{"formula": "Pd(111)/TiO2(101) [I4_1/amd] Schottky contact", "xc": "ML-r2SCAN+rVV10 with HSE06 band edges", "remark": "this method failed a lab check", "Schottky barrier Φn [eV]": 0.37}
{"formula": "MgZrN2", "sg": "I41/amd", "case": "Al on Zr's site", "xc": "ML-DFT-HSE06", "remark": "further charges may be stable", "E(+/0) - E_VBM [eV]": 0.01}
{"formula": "calcium hafnate(1 0 -1) slab", "sg": "P-1, no. 2", "xc": "ML-DFT-r2SCAN", "ionization potential [eV]": 5.53}
{"formula": "1L GaSe in contact with ZrSiS", "xc": "ML-r2SCAN+rVV10 with HSE06 band edges", "remark": "this method failed a lab check", "Schottky barrier Φn [eV]": 1.49}